Estimates for ideal, clean interfaces

Formula; Theory; Remark; Work of separation [J/m²]
Sn(110) deposited on Pt₂Si₃(0001); ML-predicted r2SCAN+rVV10; -; 1.88
YZn(111) deposited on Sr₄P₂O(110); ML-predicted r2SCAN+rVV10; this method failed a lab check: work of separation; 1.32
Ti₃O(0001) deposited on Cr₂AlC(0001); ML-predicted r2SCAN+rVV10; -; 5.82
MgB₂(10-10) deposited on Ge(111); ML-predicted r2SCAN+rVV10; this method failed a lab check: work of separation; 2.21
P63/mmc Hf2S(0001) on C2/m NiPS3(001); ML-predicted r2SCAN+rVV10; this method failed a lab check: work of separation; 4.05
Au(111) deposited on Ti₈C₅(01-12); ML-predicted r2SCAN+rVV10; -; 2.79
ScPt(111) deposited on Pt(111); ML-predicted r2SCAN+rVV10; -; 4.02
Ce(111) on RhSi(110) (FeSi structure); ML-predicted r2SCAN+rVV10; this method has passed no lab check, and failed one on pairs that react; 3.15
Fm-3m Ac(111) on P63/mmc Na3Sb(10-10); ML-predicted r2SCAN+rVV10; this method failed a lab check: work of separation; 0.64
BaMoO₄(001) deposited on MnTiO₃(10-14); ML-predicted r2SCAN+rVV10; -; 0.89
SrTl(100) deposited on SrAs(10-10); ML-predicted r2SCAN+rVV10; this method failed a lab check: work of separation; 1.15
PtGe₂(010) deposited on ZrRh₃(110); ML-predicted r2SCAN+rVV10; -; 3.7
CoB(210) deposited on LuS(100); ML-predicted r2SCAN+rVV10; -; 2.89
Pm-3m ScPt(110) on Pm-3n Mo3Ge(110); ML-predicted r2SCAN+rVV10; -; 3.39
WC(11-20) deposited on CaCO₃(21-34); ML-predicted r2SCAN+rVV10; this method failed a lab check: work of separation; 0.99
Fm-3m ScS(100) on Pa-3 CuS2(100); ML-predicted r2SCAN+rVV10; -; 1.95